Surrogate-model predictions

With ML-estimated r2SCAN+rVV10, we obtain for Cu₃TaSe₄(110) (P4̄3m) on Pb₂O₃(100) (P2₁/c) a work of separation of 0.9 J/m².
Calculations on WB₂(0001) (P6₃/mmc) on PdSb₂(111) (Pa3̄) with ML-estimated r2SCAN+rVV10 yield a work of separation of 3.2 J/m².
Calculations on NiSb(101̄1) (P6₃/mmc) on ZrTe(101̄0) (P6̄m2) with ML-estimated r2SCAN+rVV10 yield a work of separation of 1.2 J/m².
With ML-estimated r2SCAN+rVV10, we obtain for ThGe(100) (Fm3̄m) on Ca(100) (Fm3̄m) a work of separation of 1.3 J/m².
Calculations on P21/m NbSe3(10-1) on Fm-3m SrO(100) with ML-estimated r2SCAN+rVV10 (remark: this method failed a lab check: work of separation) yield a work of separation of 0.4 J/m².
Calculations on MoO₂(100) (P4₂/mnm) on Cu₂ZnGeSe₄(101) (I4̄2m) with ML-estimated r2SCAN+rVV10 (remark: this method failed a lab check: work of separation) yield a work of separation of 0.3 J/m².
Calculations on I4/mcm Hf2Si(101) on F-43m BN(110) with ML-estimated r2SCAN+rVV10 (remark: this method failed a lab check: work of separation) yield a work of separation of 1.9 J/m².
With ML-estimated r2SCAN+rVV10, we obtain for Nb₂C(100) (Pnma) on GaF₃(011̄2) (R3̄c) (remark: this method failed a lab check: work of separation) a work of separation of 2.1 J/m².